Task: estimate the ML-r²SCAN+rVV10 result for Mo(110) on OsB2(110) (ruthenium diboride structure) (remark: this method failed a lab check).
Answer: separation work 5.01 J/m²

Q: What does ML-r²SCAN+rVV10 with HSE06 band edges give for ZnSe(110) contacted by Sr(10-10) (remark: this method failed a lab check)?
A: The electron barrier height is 0.50 eV.

Task: estimate the ML-r2SCAN result for Nb$_{9}$CrCu$_{2}$O$_{8}$ (space group #89).
Answer: plasma energy 1.89 eV

Task: estimate the ML-r2SCAN result for Ba$_{2}$AlPaS$_{6}$ (space group #20).
Answer: static relative permittivity 17.6

Task: estimate the ML-r²SCAN+rVV10 with HSE06 band edges result for manganese incorporated on the scandium sublattice in ScInS$_{3}$ (space group #36) (remark: further charges may be stable).
Answer: (0/-1) level relative to the valence band maximum 0.88 eV

Q: What does ML-r²SCAN with HSE06 band edges give for Al on Mg's site in MgGeO3 (space group Pbca) (in the growth that favours it most) (remark: further charges may be stable)?
A: The defect formation energy E^f for a mid-gap Fermi level is -0.56 eV.

Task: estimate the ML-r2SCAN result for the (110) facet of Rb$_{4}$TlCl$_{5}$ (space group #87).
Answer: surface energy 0.16 J/m²

Q: What does ML-r²SCAN+rVV10 give for Cs$_{2}$Cu$_{2}$SeO (space group #38)?
A: The formation energy is -0.97 eV per atom.

Q: What does ML-r2SCAN give for the (10-10) facet of Ta$_{5}$C$_{3}$N$_{3}$ (space group #162)?
A: The surface energy is 2.29 J/m².

Q: What does ML-r²SCAN+rVV10 with HSE06 band edges give for C2 Ni5Ge3(100) on F-43m SiGe(110) (remark: this method failed a lab check)?
A: The electron barrier height is 0.76 eV.

Q: What does ML-r2SCAN give for Ca$_{3}$Cr$_{2}$S$_{6}$ (space group #167) (remark: without LO-TO splitting)?
A: The top zone-centre optical mode is 360 cm⁻¹.

Task: estimate the ML model of a learned potential result for non-crystalline Si$_{0.85}$La$_{0.15}$O$_{1.925}$.
Answer: specific mass 2.80 g/cm³

Task: estimate the ML-HSE06 + SOC result for the AlAs$_{1-x}$P$_{x}$ (x = 0.8125)/GaAs$_{1-x}$P$_{x}$ (x = 0.375) heterojunction, strained to InP (001) (remark: this method failed a lab check).
Answer: valence band lineup (AlAs$_{0.1875}$P$_{0.8125}$ measured from GaAs$_{0.625}$P$_{0.375}$) -0.66 eV

Task: estimate the ML-r²SCAN+rVV10 result for a Na(110) coating on N-terminated ε-Fe2N-structured Ta$_{2}$N(11−21) (remark: this method failed a lab check).
Answer: separation work 1.12 J/m²

Task: estimate the ML-r²SCAN+rVV10 result for Mg$_{2}$CdO$_{3}$ (space group #9).
Answer: r2SCAN-BTE orientationally averaged lattice thermal conductivity at 300 K in the isotopically pure limit 15.9 W/m-K

Q: What does ML-HSE06 give for Zn$_{3}$As$_{2}$S$_{2}$ (space group #21)?
A: The estimated E$_{gap}$ is 1.46 eV.

Q: What does ML-r2SCAN give for the (001) facet of Sc$_{3}$Cu$_{4}$Si$_{4}$ (space group #71)?
A: The workfunction is 3.60 eV.

Q: What does ML-r2SCAN give for Y3Te4 (space group Cmmm)?
A: The estimated E$_{gap}$ is 0.00 eV.

Task: estimate the ML-r2SCAN result for LaNiY$_{3}$ (space group #107).
Answer: estimated E$_{gap}$ 0.00 eV

Q: What does ML-r2SCAN give for the (01-12) facet of Rb$_{2}$CaNb$_{2}$O$_{7}$ (space group #160)?
A: The VBM depth below vacuum is 4.66 eV.

Task: estimate the ML-r²SCAN+rVV10 result for GdZnSi$_{3}$ (space group #65).
Answer: formation energy -0.35 eV per atom

Task: estimate the ML-r2SCAN result for the (012) facet of Cs$_{6}$Cd$_{6}$Te$_{11}$ (space group #1).
Answer: VBM depth below vacuum 4.06 eV

Task: estimate the ML-HSE06 result for the (010) facet of Ag$_{2}$BAsS$_{4}$ (space group #31) (from the bulk band edges).
Answer: VBM depth below vacuum 5.86 eV

Task: estimate the ML-r²SCAN+rVV10 result for non-crystalline SiO$_{2}$-Ga$_{2}$O$_{3}$ (28.2 mol% Ga$_{2}$O$_{3}$, balance SiO$_{2}$) (remark: a learned potential made the glass).
Answer: energy of formation from the elements -2.52 eV per atom